| compound | symmetry | system | method | specific surface energy [J/m²] |
|---|---|---|---|---|
| monoclinic O$_{2}$Se | P2$_{1}$/c | (110) surface | ML-DFT (r2SCAN) | 0.19 |
| cubic O$_{6}$SnSr$_{2}$Ti | Fm$\bar{3}$m | (211) surface | ML-DFT (r2SCAN) | 1.43 |
| trigonal AuB$_{2}$Si | P3m1 | (0001) surface | ML-DFT (r2SCAN) | 1.01 |
| trigonal Pt$_{3}$W | P$\bar{3}$m1 | (20$\bar{2}$1) surface | ML-DFT (r2SCAN) | 2.21 |